formula; space group; theory; imaginary permittivity ε″ at 633 nm
tetragonal Ba6ZnSn; P4/mmm; ML-DFT-r2SCAN; 10.7
tetragonal Zr2Pt4AlP3; P-4m2; ML-DFT-r2SCAN; 19.1
tetragonal Sc2Ni4InAs3; P-4; ML-DFT-r2SCAN; 17.6
Tb3Be2Ge4; C2/m; ML-DFT-r2SCAN; 19.0
orthorhombic HfAgCu; Cmcm; ML-DFT-r2SCAN; 21.7
tetragonal Ca2NiCu3As4; P-4m2; ML-DFT-r2SCAN; 6.6
Ag12ZnSn3; P4/mmm; ML-DFT-r2SCAN; 7.6
MgTi4Ag6BiPt10; C2/m; ML-DFT-r2SCAN; 26.4
tetragonal Ag2Zn9Fe; P4/mmm; ML-DFT-r2SCAN; 25.6
orthorhombic Sc2TiCo3; Cmmm; ML-DFT-r2SCAN; 18.4
Tb2B2C3; Cmmm; ML-DFT-r2SCAN; 11.8
rhombohedral BaRh6Mg; R-3m; ML-DFT-r2SCAN; 23.8
tetragonal Ta3Pt; P4/mmm; ML-DFT-r2SCAN; 28.1
Ba3Ca2Mg2Pd4; P-3m1; ML-r²SCAN+rVV10; 10.4
orthorhombic HfTi2Al15Pd21; Imm2; ML-DFT-r2SCAN; 16.4
rhombohedral YPd2Ir; R-3m; ML-DFT-r2SCAN; 24.3
orthorhombic MnGe3; Pmmn; ML-DFT-r2SCAN; 29.9
rhombohedral Sc8GeAs3Se4; R-3m; ML-DFT-r2SCAN; 8.9
monoclinic Y3Ta3Al2SiB2; C2/m; ML-DFT-r2SCAN; 17.7
orthorhombic TmNiPt3; Cmmm; ML-DFT-r2SCAN; 25.1
Mg3NbPd2; P4/mmm; ML-DFT-r2SCAN; 18.0
Hf2CoAs3; P-4m2; ML-DFT-r2SCAN; 16.4
Ca5In3Ge18Bi6; P-6m2; ML-DFT-r2SCAN; 27.3
orthorhombic In2Ag5Ga; Pbam; ML-DFT-r2SCAN; 14.0
La6Sc9Al4In; Fmm2; ML-DFT-r2SCAN; 20.9
hexagonal Hf4GaSnC2; P-6m2; ML-DFT-r2SCAN; 17.8
BaSrMn2Bi4; I4mm; ML-r²SCAN+rVV10; 8.0
tetragonal Zr2Zn; I4/mcm; ML-DFT-r2SCAN; 21.4
tetragonal La14RhZn; P4/mmm; ML-DFT-r2SCAN; 22.4
orthorhombic Sc2Ge5; Cmcm; ML-DFT-r2SCAN; 25.9
CaTiPt2; P4/mmm; ML-DFT-r2SCAN; 16.4
triclinic Al2CoCuPd12; P1; ML-DFT-r2SCAN; 21.2